Estimated by a model fitted to DFT

- 4H-SiC, O interstitial defect adjacent to Zr incorporated on the C sublattice (Oᵢ–Zr_C): surrogate HSE06 E_b (neutral pair from neutral constituents, positive means attraction) 1.12 eV
- monoclinic HfO2 (P21/c), Br on O's site next to a vacancy of O: ML-estimated HSE06 E_b (Br_O′ + V_O× -> (Br_O-V_O)′, positive means attraction) 1.12 eV
- alpha-Al₂O₃ (R-3c), Al monovacancy adjacent to Be incorporated on the Al sublattice (VAl–BeAl): ML-predicted HSE06 E_b (Be_Al• + V_Al•• -> (Be_Al-V_Al)•••, positive means attraction) 0.23 eV